Rough figures, taken from calculations and perturbed at random.

Density functional theory with approximate HSE06 hybrid DFT puts the migration barrier (in all three dimensions) for Cu interstitial migration in cubic CaF<sub>2</sub> (Fm-3m, fluorite-type, 1+ charge state) at about 0.83 eV.
We report the approximate HSE06 with spin–orbit coupling electron barrier from the first layer into the second for AlAs<sub>1−x</sub>P<sub>x</sub> (x = 0.3125)/Al<sub>x</sub>Ga<sub>1−x</sub>As (x = 0.75), strained to GaAs (001) as 0.22 eV.
For the free energy of segregation to grain boundaries for Mn in the Au matrix (T = 750 K), the approximate r2SCAN meta-GGA value is 0.05 eV.
The approximate r2SCAN meta-GGA segregation energy at the deepest site for Rh in the Cu matrix (T = 750 K) is about -0.02 eV.
Method: approximate HSE06 hybrid DFT; property: binding energy (positive if they attract) (between neutral defects); structure: the C<sub>Si</sub>-Sb<sub>Si</sub> associate in zinc-blende SiGe (F-43m, atomically ordered alloy) (remark: C_Si–Sb_Si(+1) can rearrange into a lower defect; C_Si(0) can rearrange into a lower defect); value: about 0.24 eV.
Approximate r2SCAN meta-GGA predicts the energy relative to the main interface site (in place of N, in the first atomic layer of Al0.25Ga0.75N) for S in place of N at the interface of Al0.25Ga0.75N on GaN(0001) (2.85×10¹⁴ per cm²) to be about 0.1 eV.
For F in an interfacial interstitial site of the Si<sub>0.5</sub>Ge<sub>0.5</sub>/Ge(001) heterostructure (1.55 x 10^14 cm^-2) (remark: the alloy is an ordered stand-in), approximate r2SCAN meta-GGA gives the segregation energy (from the interior of Ge) as about -0.25 eV.
For the shift of the electron barrier of the As-on-Si defect in atomic layer 3 (site 4, next to 4 Si atoms) of the Si/amorphous Ti<sub>0.50</sub>Si<sub>0.50</sub> junction, sample 14, approximate HSE06 with spin–orbit coupling yields about -0.1 eV.
For a system consisting of the N<sub>O</sub>-Si<sub>Sc</sub> associate in cubic Sc<sub>2</sub>O<sub>3</sub> (Ia-3), the approximate r2SCAN meta-GGA metastable transition level above valence band (0/-1) is 4.85 eV.
For monoclinic Al<sub>2</sub>O<sub>3</sub> (100)/cubic ZnS (110), approximate r²SCAN+rVV10 with HSE06 band edges gives the valence offset (film less substrate) as about -1.66 eV.
Property: valence offset (film less substrate); system: tetragonal ZnF<sub>2</sub> (100)/tetragonal BaTiO<sub>3</sub> (110); approximate r²SCAN+rVV10 with HSE06 band edges value: about -2.41 eV.
The binding energy (positive if they attract) (Fermi level at the valence band's top) that approximate HSE06 hybrid DFT assigns to the S<sub>C</sub>-S<sub>C</sub> associate in 4H-SiC (remark: S_C–S_C(+4) may not be converged) is -2.1 eV.
Approximate HSE06 with spin–orbit coupling predicts the electron barrier from the first layer into the second for In<sub>0.125</sub>Al<sub>0.125</sub>Ga<sub>0.75</sub>As<sub>0.4375</sub>Sb<sub>0.5625</sub>/Al<sub>0.3125</sub>Ga<sub>0.6875</sub>As<sub>0.8125</sub>Sb<sub>0.1875</sub>, strained to InP (001) to be about 0.0 eV.
Estimated transition level above valence band (+1/0) for the Al<sub>Ga</sub>-Be<sub>Ga</sub> associate in beta-Ga<sub>2</sub>O<sub>3</sub> (C2/m) (approximate HSE06 hybrid DFT): about 0.5 eV.
